A fitted model's guesses for known or invented materials (not first-principles results)

Calculations on rhombohedral TaBa<sub>3</sub>NaS<sub>6</sub> (R-3c, No. 167) with ML-r2SCAN+rVV10 yield a hole mass of 2.06 m_e.